These calculated values have been blurred a little, so none is exact.

The approximate HSE06 value of the Eb (neutral pair from neutral constituents, energy released on pairing) for C on As's site next to Sn on In's site in CuAu-I ordered InGaAs2 (P-4m2, an ordered alloy) is about 0.5 eV.
Entry for a pair made of an oxygen self-interstitial and tin on the indium site in bixbyite In2O3: approximate HSE06 Eb (neutral pair from neutral constituents, energy released on pairing) = 0.10 eV.
The value we adopt for the approximate HSE06 Eb (neutral pair from neutral constituents, energy released on pairing) of Ta on Hf's site next to a vacancy of Hf in HfZrO4 (Pc, an ordered alloy) (remark: the host may rearrange around Ta_Hf–v_Hf(0); v_Hf(0) can rearrange into a lower defect; the host may rearrange around v_Hf(0); v_Hf can rearrange into a lower defect) is about 3.9 eV.
Note that the approximate HSE06 Eb (neutral pair from neutral constituents, energy released on pairing) for a pair made of zinc on the gallium site and tellurium on the arsenic site in CuAu-I ordered InGaAs2 (ordered mixed crystal) is 0.68 eV.
Modelling a pair made of a hydrogen interstitial and oxygen on the nitrogen site in h-BN (P63/mmc) with approximate HSE06, one finds that the Eb (neutral pair from neutral constituents, energy released on pairing) is 4.26 eV.
With exchange and correlation described by approximate HSE06, the Eb (neutral pair from neutral constituents, energy released on pairing) for a pair made of sulfur on the oxygen site and indium on the zinc site in zincite (ZnO) is -0.8 eV.
The Eb (neutral pair from neutral constituents, energy released on pairing) that approximate HSE06 assigns to a pair made of yttrium on the hafnium site and silicon on the hafnium site in ferroelectric orthorhombic HfO2 is 0.82 eV.
With the approximate HSE06 functional, the Eb (neutral pair from neutral constituents, energy released on pairing) for a pair made of an oxygen interstitial and a substitutional phosphorus impurity in diamond-cubic Ge (Fd-3m) works out to about 0.69 eV.
Note on a pair made of carbon on the boron site and aluminum on the boron site in h-BN (P63/mmc): Eb (neutral pair from neutral constituents, energy released on pairing) with approximate HSE06 is 0.22 eV.
Turning to a pair made of lithium on the gallium site and chlorine on the oxygen site in β-Ga2O3, the approximate HSE06 Eb (neutral pair from neutral constituents, energy released on pairing) amounts to 4.3 eV.
[approximate HSE06] The Eb (neutral pair from neutral constituents, energy released on pairing) for a pair made of a hydrogen interstitial and nitrogen on the phosphorus site in zincblende GaP is 1.0 eV.
The Eb (neutral pair from neutral constituents, energy released on pairing) for a pair made of phosphorus on the silicon site and aluminum on the silicon site in hafnon (HfSiO4), according to approximate HSE06, is about 6.36 eV.
